Surrogate-model predictions

monoclinic HfO2, Y on Hf's site next to a vacancy of Hf by surrogate HSE06 => energy released by the reaction Y_Hf(-1) + v_Hf(0) → Y_Hf–v_Hf(-1) 0.32 eV